# Estimates from a network trained on simulations for possibly hypothetical materials (not calculations)

ML-r2SCAN run on Ni3Mo on top of amorphous HfSiO4, with 7 O/nm² at the interface (remark: a learned potential made the glass; this method failed a lab check) finished: gate electrode EWF = 5.50 eV
ML-r2SCAN+rVV10 run on orthorhombic Cd6Mg10S15Te5Zn4 in Pmn21 finished: bulk modulus B0 = 56 GPa
ML-r2SCAN run on orthorhombic F5GaLi2(130) in Cmcm finished: ionization energy = 8.89 eV
ML-HSE06 run on Ti7Fe16O32 in P-1 finished: estimated band gap = 1.19 eV